Surrogate-model predictions (not calculations):

* Al2O3-doped TiO2 glass (19.8 mol% Al2O3): ML-DFT-r2SCAN (remark: a learned potential made the glass) low-frequency dielectric constant 21.7
* Ca3TeAs2Pd3O15 (Pc): ML-DFT-HSE06 ion-clamped dielectric constant 4.76
* Rb2HgTeS (P21/m): ML-r2SCAN+rVV10 formation energy per atom -0.94 eV per atom
* C6H6N2S3 (P-1, triclinic): ML-r2SCAN+rVV10 bulk modulus B0 12.3 GPa
* Os (0001) coating on HfC (110): ML-r2SCAN+rVV10 (remark: this method failed a lab check) work of separation 5.11 J m⁻²
* Zr5Te4/Si (001) contact, with S segregation: ML-r2SCAN with HSE06 band edges (remark: this method failed a lab check) Schottky barrier to the conduction band 0.39 eV
* Al6Pd3Pb4W3O28 (P21/c): ML-r2SCAN+U ion-clamped dielectric constant 5.28
* Ga2AsP (112) [P-4m2] [zincblende (110)] on top of HgCdTe2 (100) [P-4m2] [zincblende (110)]: ML-r2SCAN+rVV10 with HSE06 band edges band offset VBM(Ga2AsP) − VBM(HgCdTe2) 0.02 eV
* O solute in W at 750 K: ML-DFT-r2SCAN free energy of solute segregation to grain boundaries -3.14 eV
* Cu1 La4 O12 Ti2 Zn1 (I4mm, tetragonal): ML-DFT-r2SCAN predicted bandgap energy 0.67 eV
* Au1 Ge1 Li3 S3 (Cm, monoclinic), vacant Au site (Va_Au): ML-DFT-HSE06 (remark: further charges may be stable) (0/−1) defect level above the top of the valence band 0.41 eV
* film of Nb3Au (110) [Pm-3n] on WSe2 (0001) [P63/mmc]: ML-r2SCAN+rVV10 (remark: this method failed a lab check) work of separation 1.41 J m⁻²
* S54Sb24Se18Ge4 glass: ML-r2SCAN with HSE06's shift (remark: a learned potential made the glass; this method failed a lab check) predicted Tauc gap 1.63 eV
* Al1 Be2 Cu1 Mg4 Te20 Zn12 (I-4, tetragonal), Li atom occupying a Zn lattice site (Li_Zn): an ML model of the study of a defect (r2SCAN, against HSE06's band edges, with one trapped carrier's self-interaction removed) (remark: further charges may be stable) defect formation energy (DFE) with EF at the center of the band gap, under defect-favoring growth conditions -0.23 eV
* As54Se27S19 glass: ML-r2SCAN+rVV10 (remark: a learned potential made the glass) density ρ 4.08 g/cc
* Hf3 Li3 O10 Rh3 (Pnma, orthorhombic): ML-DFT-r2SCAN predicted bandgap energy 0.51 eV
* K3 Rh2 S3 Sc3 Te6 (P-1, triclinic): ML-DD-RSH-CAM with spin-orbit coupling predicted bandgap energy 1.17 eV
* Ti5Cu3SnS12 (P-3m1): ML-DFT-r2SCAN Drude plasma energy ħΩ_p 1.90 eV
* Li1 Te3 (Im-3m, cubic): ML-r2SCAN+rVV10 bulk modulus B0 43.9 GPa
* Ga4 P3 Sb1 (I-42m, tetragonal), (101) face, from the bulk band edges: ML-DFT-HSE06 VBM depth below vacuum 5.14 eV
* amorphous Y51Al49 oxynitride with 44% N: ML-r2SCAN+rVV10 (remark: a learned potential made the glass) density ρ 4.26 g/cc
* P2/c InNbO4(010) on R-3m KPrS2(10-14): ML-r2SCAN+rVV10 (remark: this method failed a lab check) work of separation 0.94 J m⁻²
* ZrZnPN (P3m1), P and Zn on each other's sites, charge: 0: ML-DFT-r2SCAN site-exchange energy for two neighboring atoms 2.91 eV
* Pt6 Sc1 Zn1 (P42/mcm, tetragonal), (113) face: ML-r2SCAN+rVV10 vacuum work function 4.97 eV
* Cr10 Ge2 Ni5 O24 (P43212, tetragonal), (103) face: ML-RPBE adsorption energy of atomic chlorine at the GGA-RPBE level -1.24 eV
* LaY3Al9In3N16 (P21): ML-DFT-r2SCAN total (electronic + ionic) dielectric constant 13.3
* F20H24NaI18O8 (P-1), neutral F vacancy, F-rich: ML-r2SCAN+rVV10 energy of formation 2.94 eV
* ZrO2-WO3-P2O5 glass (29.9 mol% WO3 and 3.1 mol% P2O5, balance ZrO2): ML-r2SCAN+rVV10 (remark: a learned potential made the glass) energy of formation -3.08 eV per atom
* Fe1 Sb2 (Pnnm, orthorhombic), (221) face: ML-DFT-r2SCAN surface formation energy 0.83 J m⁻²
* RhSn4 (I41/acd): ML-DFT-r2SCAN (remark: without LO-TO splitting) highest phonon wavenumber at q = 0 (without LO–TO splitting) 193 cm^-1
* AlGaN (37.5% Al)/InAlN (6.25% In) heterojunction (substrate: GaN(0001)): ML-HSE06+SOC (remark: this method failed a lab check) band offset VBM(Al0.375Ga0.625N) − VBM(In0.0625Al0.9375N) 0.27 eV
* Ta0.7Y0.3O2.2–Si interface: ML-r2SCAN with hybrid band edges (remark: a learned potential made the glass; this method failed a lab check) electron injection barrier 0.90 eV